| Formula | Symmetry | Functional | Magnitude of the hydrostatic piezoelectric coefficient dh [pC/N] |
|---|---|---|---|
| BTeF | R3m, #160 | ML-r2SCAN+rVV10 and r2SCAN | 15.60 |
| SrPdIrO6 | P312, #149 | ML-r2SCAN and HSE06 | 0.00 |
| melilite-type Tm2Be2GeO7 | - | ML-r2SCAN and HSE06 | 0.00 |
| CrWF6 | R32, #155 | ML-r2SCAN+U and HSE06 | 0.15 |
| K2Mg3Ga2Ag4Sb2S14 | P21 | ML-r2SCAN+rVV10 and r2SCAN | 1.65 |
| KSnIO6 | P6322 | ML-r²SCAN | 0.00 |
| LiAg2SbS4 | Pmn21 | ML-r2SCAN+rVV10 and r2SCAN | 0.85 |
| LaGaMoO6 | P312 | ML-r²SCAN | 0.06 |
| SrNdMg2MoN5 | Pmn2_1, #31 | ML-r²SCAN | 2.82 |
| SnZn3O4 | Pmn2_1, #31 | ML-r²SCAN | 6.94 |
| Ag2BeGeTe4 | I-4 | ML-r2SCAN+rVV10 and r2SCAN | 0.00 |
| CaCd2Y6O12 | P-6, #174 | ML-r²SCAN | 0.15 |
| LaMg2SiGeP9 | P2_1, #4 | ML-r²SCAN | 1.53 |
| Sr4SbAsO | I4mm, #107 | ML-r2SCAN+rVV10 and r2SCAN | 5.42 |
| Ba3Y4O9 | R3, #146 | ML-r²SCAN | 2.25 |
| Sc4Cu6Si3O15 | Cmc2_1, #36 | ML-r²SCAN | 1.20 |
| K2BaFeNiTeO9 | Pm | ML-r2SCAN and HSE06 | 3.34 |
| SrGd2BeSiO7 | P-42_1m, #113 | ML-r2SCAN and HSE06 | 1.28 |
| NPO5 | P212121 | ML-r²SCAN | 0.08 |
| Rb2Al2Si3O10 | Fdd2 | ML-r²SCAN | 6.67 |
| Hf7IrO16 | P1, #1 | ML-r²SCAN | 5.61 |
| MnCo3TeS3 | Pc | ML-r2SCAN+U and PBEsol+U | 2.61 |
| Ag2GeSe2S | Cmc2_1, #36 | ML-r2SCAN+rVV10 and r2SCAN | 2.27 |
| MgZnSeS | R3m | ML-r2SCAN+rVV10 and r2SCAN | 0.24 |